Estimates for ideal, clean interfaces

When HfTe$_3$ (001) with a TaSe$_3$ (001) overlayer is calculated with estimated r2SCAN+rVV10, the work of separation is 0.3 J/m². We ran estimated r2SCAN+rVV10 on ScB$_2$ (11$\bar{2}$0) with a PrMg (100) overlayer and found that its work of separation is 2.9 J/m². We ran estimated r2SCAN+rVV10 on Mo (111) with a NbIr (110) overlayer and found that its work of separation is 4.8 J/m². When Ce (111)/orthorhombic perovskite-structured LaInO$_3$ (010) is calculated with estimated r2SCAN+rVV10 (remark: this method failed a lab check: a work of adhesion's change between two substrates), the work of separation is 3.8 J/m².